Wherever a method is named below, the value is a machine-learned estimate of what it would give, not a calculation or measurement. Some random noise has been added.

Going by ML-estimated HSE06, the neutral-pair binding energy (positive when the pair is more stable than its separate neutral parts) for interstitial Zr and the Hf_i defect side by side in C should be about 5.4 eV.
We report the ML-estimated HSE06 pair dissociation energy (energy needed to split the neutral pair into isolated neutral defects) for C (Fd-3m) containing the Mo_i defect and an extra H atom between lattice sites as nearest neighbours as 2.6 eV.
Next is Ca2N on Si(111) with the P_Si substitutional defect at the interface (remark: an idealized interface), where ML-estimated r2SCAN puts the dopant segregation energy (best interface site relative to the semiconductor interior, negative if the interface is preferred) at -1.64 eV.
The ML-estimated r2SCAN number for the relaxed work of separation (cost per unit area of detaching the film, with the impurity on the more favourable face) of Nb2C(01-12) (anti-CdI2 structure) covered first with B at a dose of 3.5e14 cm^-2 and then with Au(001) (remark: not checked against measurements) is 2.90 J/m2.
Q: What is the ML-estimated r2SCAN interfacial segregation energy for Ba (bcc) on Si(001) with the Mg-on-Si substitution at the interface (remark: an idealized interface)? A: -1.77 eV.
If ML-estimated HSE06 is used for the Cr_i defect immediately neighbouring Y substituting for Si in Si2N2O, the resulting pair binding energy (energy of the isolated neutral defects minus that of the neutral pair) is 6.0 eV.
Next is Pd(111)/ZnO(10-10) (wurtzite structure) with 2/3 ML of H between film and substrate (remark: not checked against measurements), where ML-estimated r2SCAN puts the relaxed film-substrate work of separation at 1.17 J/m2.
Turning to an interface holding 2.3 atoms/nm² of S between Pt(001) and antifluorite-type Li2O(110) (remark: not checked against measurements), the ML-estimated r2SCAN relaxed adhesion energy (work per area to split the interface, minimized over which surface keeps the impurity) amounts to 0.9 J/m2.
The ML-estimated r2SCAN data give the separation energy per unit area (after relaxation, impurity kept on the side that minimizes the energy) for the In(101)/rock salt-type VN(001) stack with 0.43 ML of Al between the layers (remark: not checked against measurements) as about 0.8 J/m2.
The ML-estimated HSE06 data give the defect-pair binding energy for one Ga atom in place of a host B atom directly beside one N atom in an interstitial position in cubic BN (remark: all defects neutral) as 0.7 eV.
The value we adopt for the ML-estimated r2SCAN+rVV10 relaxed interfacial work of separation of an interface holding a sheet density of 2.1e14 C atoms per cm² between NiAl(110) and K-ended cubic perovskite-type KMgF3(001) (remark: this method failed a lab check: a work of adhesion's change between two substrates) is about 0.3 J/m².
Note on an extra Mo atom between lattice sites located at the Ge(001)/Tl (hcp) boundary (remark: an idealized interface): dopant segregation energy (positive if the dopant prefers the semiconductor interior to every interface site) with ML-estimated r2SCAN is -1.0 eV.
The entry for the Fe(110)-on-rock salt-type TiN(001) interface carrying 13.1 atoms of O per square nanometre (remark: this method has passed no lab check, and failed one on pairs that react) records the ML-estimated r2SCAN+rVV10 relaxed work of separation (cost per unit area of detaching the film, with the impurity on the more favourable face) as 2.0 J/m2.
For In occupying one Si site placed at the Gd3Si5 (AlB2 type with ordered vacancies)-on-Si(110) interface (remark: an idealized interface), we find the ML-estimated r2SCAN segregation energy per dopant atom to be -1.4 eV.
For substitutional B on the Al site and one Ru atom in an interstitial position on neighbouring sites in wurtzite AlN, the ML-estimated HSE06 pair binding energy (neutral charge states, negative if unbound) is 2.05 eV.
If you need the complex binding energy (sum of the two neutral formation energies minus that of the neutral pair) for the Ta_Si substitutional defect and a single Nb interstitial in adjacent positions in the SiGe, ordered as zinc blende (the real alloy is random) lattice, ML-estimated HSE06 gives about 1.5 eV.
